Estimates, from a fitted model

For each compound: ML-estimated volume per atom [Å³]; ML-estimated thermal conductivity [W/(m K)]
LaBa₂IrO₆: 15.61 1.87
CuF₇Na₂V: 12.99 1.26
Na₂Sb₂Br₆: 33.0 0.461
TbAgO₂: 16.72 5.5
KZn2Fe3O7: 12.53 4.52
SrZnPtO4: 13.21 2.78
VFe₆Ga₆: 13.35 6.1
CeFe₂P₂: 15.36 5.1
Li₀.₀₇₂Na₀.₅₂₈Ba₀.₃₉Nb₀.₆₁Ti₀.₄O₃: 12.66 1.66
RbReI4O2: 33.8 0.86
orthorhombic ZrGeMo (Pnma): 17.28 17.2
triclinic Cu₆P₄S₉ (P1): 18.32 1.74
CsAlAg₄Se₄O₁₄: 15.12 0.67
Ba₂Tl: 44.7 1.65
Cu₂Ag: 13.56 288
CoAgAsO₄: 12.34 2.08
Be₂Mg(BO₂)₆: 8.08 13.8
NaTeNO3F4: 14.29 1.04
Tb₅Co₂Sb: 24.5 1.34
AlCuTm: 18.52 23.9
LiBiC₂O₄: 12.67 1.90
SrCa₂N₂: 18.96 3.49
H₇C₆IBrNO₄: 12.64 1.56
La2FeSi2: 22.3 2.04